In place of calculations or measurements, all entries below give a machine-learned model's estimate of what the named method would yield. Some random noise has been added.

Going by surrogate HSE06, the pair dissociation energy (energy needed to split the neutral pair into isolated neutral defects) for Cl occupying one P site immediately neighbouring a single S atom replacing P in zinc-blende InP should be 0.5 eV.
In this work, the binding energy (drop in energy from two distant neutral defects to one neutral pair) for a complex of one Nb atom in an interstitial position and an extra Au atom between lattice sites at nearest-neighbour separation in ZnTe (F-43m) at the surrogate HSE06 level is 1.34 eV.
Method: surrogate HSE06; property: defect binding energy (pair and separate parts all uncharged, positive means bound); structure: monoclinic ZrO2 containing an extra B atom between lattice sites and interstitial Cl as nearest neighbours; value: 4.9 eV.
The value we adopt for the surrogate HSE06 binding energy (neutral pair relative to its separate neutral parts, positive if bound) of one H atom in an interstitial position paired with interstitial Na at nearest-neighbour distance in MoS2 (P63/mmc) is 1.00 eV.
Property: binding energy; system: the nearest-neighbour configuration of the Pd interstitial and the Cu interstitial in litharge-type SnO (remark: all defects neutral); surrogate HSE06 value: about 0.4 eV.
Density functional theory with surrogate HSE06 puts the neutral-pair binding energy for the Ag interstitial adjacent to the Cl_i defect in θ-Al2O3 at 5.1 eV.
In the case of Hf occupying one Ga site paired with the H interstitial at nearest-neighbour distance in GaAs, the binding energy (energy released when two neutral defects form a neutral pair) from surrogate HSE06 is 1.3 eV.
Turning to a single Si atom replacing O paired with Zr at a site normally held by Ti at nearest-neighbour distance in anatase TiO2, the surrogate HSE06 neutral-pair binding energy amounts to -1.3 eV.
For the 1NN complex of O on the C sublattice with one Zr atom in an interstitial position in SiC (P63mc) (remark: all defects neutral), the surrogate HSE06 binding energy is 2.49 eV.
Entry for the nearest-neighbour configuration of the H_i defect and a single Na interstitial in SiC (F-43m): surrogate HSE06 neutral complex binding energy = 1.62 eV.
For one Cr atom in place of a host W atom immediately neighbouring one F atom in place of a host Se atom in monolayer WSe2, surrogate HSE06 gives the pair binding strength (energy by which the neutral pair lies below its separate neutral constituents) as 1.6 eV.
The surrogate HSE06 result for the neutral-pair binding energy (positive when the pair is more stable than its separate neutral parts) of a defect pair in C with interstitial H next to the W_C substitutional defect is about 4.0 eV.
The table lists the surrogate HSE06 complex binding energy (sum of the two neutral formation energies minus that of the neutral pair) for a defect pair in bulk 2H-MoS2 with a single As atom replacing S next to C on the S sublattice as about 0.5 eV.
Result for an interstitial W atom paired with vanadium occupying one La site at nearest-neighbour distance in hexagonal La2O3, surrogate HSE06 level, pair binding strength (energy by which the neutral pair lies below its separate neutral constituents): 3.2 eV.
The pairing energy (isolated neutral defects minus neutral pair, positive if bound) for a complex of the Sn-on-Ge substitution and interstitial B at nearest-neighbour separation in rutile GeO2, according to surrogate HSE06, is 1.0 eV.
